Neural-network predictions:

When a film of Pt(111) on Ca3PN(110) is calculated with ML-r2SCAN+rVV10 with HSE06 band edges (remark: this method failed a lab check), the electron barrier is 1.64 eV.

We ran ML-r2SCAN+rVV10 with HSE06 band edges on a film of Ti2N(110) on BaZnF4(010) (remark: this method failed a lab check) and found that its electron barrier is 0.55 eV.

When a film of IrO2(100) on ZnSiO3(100) is calculated with ML-r2SCAN+rVV10 with HSE06 band edges (remark: this method failed a lab check), the electron barrier is 2.90 eV.

When P63/mcm Mn5Ge3(10-10) on I4mm Pb2ZrTiO6(110) [perovskite (100)] is calculated with ML-r2SCAN+rVV10 with HSE06 band edges (remark: this method failed a lab check), the electron barrier is 0.98 eV.

When I4/mmm MoSi2(110) on F-43m BP(110) is calculated with ML-r2SCAN+rVV10 with HSE06 band edges (remark: this method failed a lab check), the electron barrier is 1.32 eV.

When a film of hexagonal NbN(10-10) on Mg3BN3(10-10) is calculated with ML-r2SCAN+rVV10 with HSE06 band edges (remark: this method failed a lab check), the electron barrier is 1.43 eV.

When a film of Pd7Se4(010) on tetragonal PbTiO3(100) is calculated with ML-r2SCAN+rVV10 with HSE06 band edges (remark: this method failed a lab check), the electron barrier is 1.17 eV.

We ran ML-r2SCAN+rVV10 with HSE06 band edges on a film of Pt(110) on CuBS2(110) (remark: this method failed a lab check) and found that its electron barrier is 1.59 eV.